Estimated by a model fitted to DFT

| Compound | Theory | Remark | Work of separation [J/m²] |
|---|---|---|---|
| Fm-3m NdN(100) deposited on I41/amd CaCrO4(110) | estimated r2SCAN+rVV10 | - | 1.17 |
| P63/mmc RhTe(10-10) deposited on Fm-3m NaBr(110) | estimated r2SCAN+rVV10 | this method failed a lab check: work of separation | 0.38 |
| Ibam SiS2(100) deposited on Fm-3m Be2C(111) | estimated r2SCAN+rVV10 | - | 0.3 |
| Im-3m Li(100) deposited on Ia-3 In2O3(110) | estimated r2SCAN+rVV10 | this method failed a lab check: work of separation | 2.62 |
| Im-3m Cs(110) deposited on Pm-3m YbHg(100) | estimated r2SCAN+rVV10 | - | 0.8 |
| P63/mmc NiSb(0001) deposited on Fm-3m ZrC(100) | estimated r2SCAN+rVV10 | - | 3.02 |
| Fm-3m Al(110) on P6/mmm YSi2(10-11) | estimated r2SCAN+rVV10 | - | 1.4 |
| Fm-3m Cs2GeF6(111) deposited on Pa-3 SrN2O6(111) | estimated r2SCAN+rVV10 | - | 0.18 |
| Pnma PtGe(001) on I-4 Zr3Te(100) | estimated r2SCAN+rVV10 | - | 3.03 |
| I41/amd WB(001) deposited on P-3m1 SrMg2Bi2(10-11) | estimated r2SCAN+rVV10 | this method failed a lab check: work of separation | 1.18 |
| Pm-3m PrHg(110) deposited on Fm-3m AgCl(110) | estimated r2SCAN+rVV10 | this method failed a lab check: work of separation | 1.87 |
| Fd-3m LiZn(100) deposited on Fd-3m ZnGa2O4(100) | estimated r2SCAN+rVV10 | this method failed a lab check: work of separation | 2.59 |
| Pnma FeB(210) deposited on Pm-3m HoHg(110) | estimated r2SCAN+rVV10 | - | 2.67 |
| I41md NbAs(001) on Pa-3 ZnSe2(110) | estimated r2SCAN+rVV10 | this method failed a lab check: work of separation | 2.89 |
| I4/mmm In(101) deposited on Fd-3m Si(100) | estimated r2SCAN+rVV10 | this method failed a lab check: work of separation | 1.45 |
| P63/mmc NiSb(10-11) on P-6m2 NbN(10-11) | estimated r2SCAN+rVV10 | - | 3.23 |
| Pnna SnWO4(010) deposited on P-3m1 ZrS2(0001) | estimated r2SCAN+rVV10 | - | 0.21 |
| I4/mcm Mo2B(101) deposited on I-42d CuGaSe2(101) | estimated r2SCAN+rVV10 | this method failed a lab check: work of separation | 2.37 |
| P63/mmc Ru(10-10) on P63/mmc SrCuAs(10-12) | estimated r2SCAN+rVV10 | this method failed a lab check: work of separation | 2.77 |
| Pbcn Rh2S3(100) on Imma Zn2SnO4(001) [spinel (100)] | estimated r2SCAN+rVV10 | - | 1.11 |
| Cmcm Y3Ge4(001) deposited on I4/mmm Pa(101) | estimated r2SCAN+rVV10 | - | 2.62 |
| Pm-3m MgAu(100) on Pm-3m Ti3InN(100) | estimated r2SCAN+rVV10 | - | 2.49 |
| Pm-3m Ba3SnO(100) deposited on Pm-3m YAg(100) | estimated r2SCAN+rVV10 | - | 1.53 |
| P6/mmm HfB2(0001) deposited on P-3m1 SiTe2(0001) | estimated r2SCAN+rVV10 | - | 2.97 |